Estimates from a network trained on simulations for real and hypothetical materials (not first-principles results).

Formula & Symmetry & System & Theory & VBM depth below vacuum [eV] \\
\hline
GaHgCsSe$_{3}$ & C2/c, no. 15 & (11-1) facet & ML-r2SCAN & 4.87 \\